{"compound": "Ra10Mn4O3", "space_group": "I4/mmm", "method": "ML-r²SCAN+rVV10", "reflectance at 450 nm [%]": 37.1}
{"compound": "CsCuBi", "space_group": "F-43m", "method": "ML-r²SCAN", "interband imaginary permittivity ε″ at 2 eV": 3.13}
{"compound": "monoclinic Mg2FeNb2O8", "space_group": "Cm", "method": "ML-r²SCAN+U", "D_calc [g cm⁻³]": 4.58}
{"compound": "tetragonal Ba4In2Te2S5", "space_group": "P4/mbm", "system": "calculated at 300 K", "method": "ML-r²SCAN+rVV10", "lattice thermal diffusivity αL [mm²/s]": 1.16}